Estimates, from a fitted model

For each compound: ML-estimated volume per atom [Å³]; ML-estimated melting point [K]; ML-estimated enthalpy of formation from the elements [eV/atom]; ML-estimated bulk modulus [GPa]
NaAs(SiO3)2, 12.6 1003 -2.52 51
Na3InW4O15, 12.8 1139 -2.22 73
HfTlH7C6Cl4, 15.4 555 -0.42 10.7
Na0.7K0.3AsSe2, 27 688 -0.62 18.6
Tm3Co29Ge4Te10 (space group P4/nmm, #129), 15.0 1390 -0.28 115
Ho2MnVO6, 11.6 1930 -3.16 168
SrTa2Ni2O8, 11.6 2093 -2.61 154
ZrGeO, 14.4 1921 -2.05 164
Ca2OsNiS6, 18.9 1288 -1.10 69
HoH6Te5ICl2, 24 598 -0.54 16.6
Na3FeF7 (space group P4/mbm, #127), 12.7 848 -2.75 41.0
SrCa2NiSi2O8, 12.5 1906 -3.06 107
NaY0.3Bi0.7Br4O12 (space group Cc, #9), 15.6 644 -0.45 26.7
AlRh3O6, 10.1 1791 -1.53 243
CuNiO, 11.0 1353 -0.66 129
Nb0.98Zr0.02C, 11.1 3730 -0.73 297